# Output of a DFT surrogate for materials that may not exist (not calculations)

ML-r²SCAN gives lithium hexafluorosilicate in No. 136 an electron eff. mass (ab plane) of 0.71 m0.
ML-r2SCAN+rVV10 gives Sr22Al7GeP23 in No. 10 a bandgap pressure coefficient α_P of -18 meV/GPa.
ML-r2SCAN+rVV10 predicts that Zn2Sn2SbAs3 in No. 5 (evaluated at temperature T = 300 K) has a thermal diffusivity due to phonons of 8.8 mm²/s.
ML-r²SCAN predicts that Ba3Mo2O6N2 in No. 166 has a v_m of 2.66 km/s.
ML-r2SCAN+rVV10 predicts that AuInWS4 in No. 3 has an estimated min. direct gap of 1.35 eV.
ML-r²SCAN gives Ba2NiInN3 in P-1 a V/N of 19.4 Å^3/atom.
ML-r2SCAN+rVV10 predicts that Si7H9SeN4O2 in P-1 has a longitudinal sound velocity of 3.87 km/s.
ML-r2SCAN+rVV10 shifted to the HSE06 gap gives Cs2PaPu2S6 in No. 12 a long-wavelength refractive-index anisotropy of 0.37.
ML-r²SCAN gives Sr3Cu3Ga in C2/m a reflectance (λ = 450 nm) of 50.7 %.
ML-r2SCAN+rVV10 predicts that the MgCl2(0001)/BeO(11-20) interface has a minimum interfacial distance of 3.19 Å.
ML-r2SCAN+rVV10 and r2SCAN predicts that Ca2TeS in No. 166 has a ν of the strongest IR band of 208 1/cm.
ML-r2SCAN+rVV10 gives NiUSe4 in C2/m a perceptual lightness L* of 70.1.
ML-r²SCAN gives TmAgS2 in Pnma a Debye temperature from the first moment of the phonon density of states of 305 K.
ML-r2SCAN shifted to the HSE06 gap gives AgCuHg2F8 in No. 65 a theoretical maximum power conversion efficiency of a 0.5 μm thick solar cell from direct absorption of 17.5 %.
ML-r²SCAN gives NbCuZn5 in No. 123 a Re(ε) at 633 nm of 1.4.
ML-r2SCAN+rVV10 shifted to the HSE06 gap predicts that CoSBr in No. 12 has a refractive index in the long-wavelength limit of 2.91.